All values below are estimates from a machine-learned model of what the named method would give, not calculations or measurements. Some random noise has been added.

We report the surrogate r2SCAN+rVV10 impurity-modified work of separation for Be (0001) in contact with Ti-terminated TiB$_2$ (0001) (aluminium diboride structure) across an interface containing an amount of sulfur equivalent to 0.07 ML (remark: this method has passed no lab check, and failed one on pairs that react) as 3.1 J/m^2.
In the case of Rh (111) in contact with MgO (110) (rock salt structure) across an interface containing zirconium at 0.30 monolayer coverage (remark: not checked against measurements), the relaxed separation work from surrogate DFT (r2SCAN) is about 2.69 J/m^2.
If you need the dopant segregation energy (positive if the dopant prefers the semiconductor interior to every interface site) for the BaGe/Si (111) interface with a single scandium interstitial (remark: an idealized interface), surrogate DFT (r2SCAN) gives about -0.7 eV.
For In_Si-Cl_Si in Si-I, the binding energy (positive if they attract) (between neutral defects) at the surrogate hybrid DFT (HSE06) level of theory is 2.2 eV.
The binding energy of the complex for neutral defects (positive if bound) for a Fe–N defect pair (Fe(Ga)–N(i)) in InGaZnO4 (indium gallium zinc oxide) (#10, ordered alloy), according to surrogate hybrid DFT (HSE06), is 2.16 eV.
With the surrogate DFT (r2SCAN) functional, the interface segregation energy (referenced to the dopant inside the semiconductor, negative if the best interface site attracts it) for a single beryllium atom replacing Si at the TiIr/Si (110) interface (remark: an idealized interface) works out to about -1.7 eV.
Going by surrogate DFT (r2SCAN), the interfacial work of separation for the Ag (111)/NiSi$_2$ (111) (fluorite structure) interface after the addition of fluorine impurities at 1.4e15 cm⁻² (remark: not checked against measurements) should be 0.3 J/m^2.
At the surrogate hybrid DFT (HSE06) level, the binding energy (isolated defects minus complex) for neutral defects for the P-Sn pair (P_{Ge}–Sn_{Si}) in zinc-blende SiGe (F-43m, #216, ordered alloy structure) is about 1.0 eV.
Entry for an interstitial vanadium atom at the interface of Si (111) with an overlayer of Lu (remark: an idealized interface): surrogate DFT (r2SCAN) segregation energy (negative when the best interface site is more stable than a site inside the semiconductor) = about -3.0 eV.
For a system consisting of platinum at an interstitial site at the SiGe (110) face beneath a layer of IrSi (remark: an idealized interface), the surrogate DFT (r2SCAN) segregation energy (dopant energy at the best interface site minus that inside the semiconductor) is about -1.59 eV.
For the Eb (neutral defects, energy released on pairing) of an iron atom occupying a magnesium lattice site complexed with a beryllium atom occupying a magnesium lattice site in rock-salt magnesium oxide, surrogate hybrid DFT (HSE06) yields about 1.5 eV.
The surrogate hybrid DFT (HSE06) number for the E_bind for neutral pair from neutral constituents (positive means attraction) of an As–Hf defect pair (As_Ge–Hfᵢ) in zinc-blende Si₀.₅Ge₀.₅ (alloy with ordered site occupancy) is 0.4 eV.
